TiSbSe glass (atomic ratio Ti:Sb:Se = 16:6:78) by ML-DFT-r2SCAN (remark: a learned potential made the glass) => low-frequency dielectric constant 15.2
Si33.8Al3.8O41.2N21.3 glass by ML-DFT-r2SCAN (remark: a learned potential made the glass) => low-frequency dielectric constant 5.69
Ta15.1Nb8.6Hf4.4Y1.5O70.4 glass by ML-DFT-r2SCAN (remark: a learned potential made the glass) => low-frequency dielectric constant 19.2
Ti19.5Ge6.4Ca6.4Si3.2O64.5 glass by ML-DFT-r2SCAN (remark: a learned potential made the glass) => low-frequency dielectric constant 16.7
Zr21.7La7.1Al6.8O64.3 glass by ML-DFT-r2SCAN (remark: a learned potential made the glass) => low-frequency dielectric constant 21.5
amorphous Fe74Zr18P8 oxide by ML-DFT-r2SCAN (remark: a learned potential made the glass) => low-frequency dielectric constant 15.3
GeTeSeS glass (atomic ratio Ge:Te:Se:S = 37:11:25:27) by ML-DFT-r2SCAN (remark: a learned potential made the glass) => low-frequency dielectric constant 11.0
Ti21.2Hf10.2Ta1.7O66.9 glass by ML-DFT-r2SCAN (remark: a learned potential made the glass) => low-frequency dielectric constant 25.6
amorphous P86Co14 oxynitride with 17% N by ML-DFT-r2SCAN (remark: a learned potential made the glass) => low-frequency dielectric constant 5.81
Al36.8La3.2O60 glass by ML-DFT-r2SCAN (remark: a learned potential made the glass) => low-frequency dielectric constant 10.0
Ta19.8Zr10.2O70 glass by ML-DFT-r2SCAN (remark: a learned potential made the glass) => low-frequency dielectric constant 20.2
amorphous Ta67Ga33 oxide by ML-DFT-r2SCAN (remark: a learned potential made the glass) => low-frequency dielectric constant 14.7
Mg17Sn14.6Al8.9O59.5 glass by ML-DFT-r2SCAN (remark: a learned potential made the glass) => low-frequency dielectric constant 12.0
Ba24Ti9.9Si7.4O58.7 glass by ML-DFT-r2SCAN (remark: a learned potential made the glass) => low-frequency dielectric constant 14.1
GeSiTeSe glass (atomic ratio Ge:Si:Te:Se = 16:41:28:15) by ML-DFT-r2SCAN (remark: a learned potential made the glass) => low-frequency dielectric constant 13.5
Zn35.8W4.9Ga3.5O55.8 glass by ML-DFT-r2SCAN (remark: a learned potential made the glass) => low-frequency dielectric constant 13.9